Approximate values: calculated results with some random noise added.

Density functional theory with approximate r2SCAN (VASP, relaxed) puts the electron barrier height shift for the gallium impurity occupying silicon site 4 in plane 4, surrounded by 4 Si, at an amorphous Ti0.33Si0.67 contact on silicon (sample 2) at about 0.74 eV.
The approximate HSE06 hybrid DFT (2+/0) thermodynamic transition level above the valence band edge for substitutional Ge on the Al site neighboring substitutional S on the N site in AlN is 4.28 eV.
The approximate r2SCAN with hybrid band edges number for the VBO (semiconductor − the insulator) of an amorphous Y0.7Ti0.3O1.65 gate dielectric on 4H-SiC (remark: a learned potential made the glass) is 2.44 eV.
The predicted (2+/+) thermodynamic transition level above the valence band edge for substitutional Mg on the Si site neighboring substitutional P on the Si site in α-quartz SiO2 (remark: the host may rearrange around Mg_Si–P_Si(+2); the host may rearrange around Mg_Si–P_Si(+1)), using approximate HSE06 hybrid DFT, is 0.5 eV.
For Ru migration by the vacancy mechanism in Al (Fm-3m, fcc, on Al's site, paired with a vacancy of Al), we find the approximate r2SCAN meta-GGA solute–vacancy pair binding energy (negative = repulsive) to be 0.0 eV.
The Φ_Bp that approximate r2SCAN with HSE06 band edges assigns to HfOs deposited on AlGaN2(0001) (remark: this method failed its lab check) is 2.80 eV.
Modelling P on Si's site next to P on Si's site in beta-Si3N4 (P63/m) with approximate HSE06 hybrid DFT, one finds that the association energy ((P_Si-P_Si)^0 formed from P_Si^- + P_Si^+, positive = bound) is about 1.7 eV.
With the approximate HSE06 hybrid DFT functional, the metastable (+/0) thermodynamic transition level below the conduction band edge for substitutional N on the O site neighboring substitutional Zr on the In site in bixbyite In2O3 works out to 0.87 eV.
In this work, the (2+/+) thermodynamic transition level below the conduction band edge for substitutional Cl on the C site neighboring substitutional Ti on the Si site in 4H-SiC at the approximate HSE06 hybrid DFT level is about 0.64 eV.
With approximate r2SCAN+rVV10 with HSE06 band edges, the Φ_Bp for monolayer WSSe (Se side down) on Ir(110) (remark: this method failed a lab check: a barrier's change between two contacts, against spectra) is about 0.44 eV.
The segregation energy per point defect for a Σ3(111) grain boundary in Cu with B in hole 1, according to approximate r2SCAN (Ansatz, relaxing), is 0.03 eV.
The approximate r2SCAN (Ansatz, unrelaxed) value of the E_seg (bulk → site) for carbon incorporated in the film on the silicon site surrounded by 4 titanium and 4 silicon atoms (site 2) in sample 3 of silicon contacted with amorphous Ti0.50Si0.50 is 0.11 eV.
For Co hopping between interstitial positions in tetragonal SnO (q=+1, unpaired electrons: 2), the approximate r2SCAN meta-GGA barrier to migration along the (0 0 1) plane is about 0.65 eV.
